Machine-learning estimates

Calculations on amorphous As12Ga12Ge11Se31Te34 with ML-r2SCAN+D3 (remark: a learned potential made the glass) yield an energy of formation (E<sub>form</sub>) of -0.1 eV/atom.
Calculations on amorphous Se73Al27 oxide with ML-DFT (r2SCAN) (remark: a learned potential made the glass) yield an energy of formation (E<sub>form</sub>) of -1.9 eV/atom.
Calculations on melt-quenched amorphous Si<sub>0.83</sub>Y<sub>0.17</sub>O<sub>1.54</sub>N<sub>0.25</sub> with ML-DFT (r2SCAN) (remark: a learned potential made the glass) yield an energy of formation (E<sub>form</sub>) of -2.7 eV/atom.
With ML-DFT (r2SCAN), we obtain for amorphous Al50Se38Ti12 oxide (remark: a learned potential made the glass) an energy of formation (E<sub>form</sub>) of -2.5 eV/atom.
With ML-DFT (r2SCAN), we obtain for amorphous Si65Al29Ta6 oxynitride with 24% N (remark: a learned potential made the glass) an energy of formation (E<sub>form</sub>) of -2.4 eV/atom.
With ML-DFT (r2SCAN), we obtain for melt-quenched amorphous TiO<sub>2</sub>–SiO<sub>2</sub>–La<sub>2</sub>O<sub>3</sub> (72.7 mol% TiO<sub>2</sub>, 20.3 mol% SiO<sub>2</sub>, 7 mol% La<sub>2</sub>O<sub>3</sub>) (remark: a learned potential made the glass) an energy of formation (E<sub>form</sub>) of -3.0 eV/atom.
Calculations on melt-quenched amorphous GeO<sub>2</sub>-Y<sub>2</sub>O<sub>3</sub> (molar ratio 87:13) with ML-DFT (r2SCAN) (remark: a learned potential made the glass) yield an energy of formation (E<sub>form</sub>) of -2.4 eV/atom.
With ML-r2SCAN+D3, we obtain for amorphous As35S51Se14 (remark: a learned potential made the glass) an energy of formation (E<sub>form</sub>) of 0.0 eV/atom.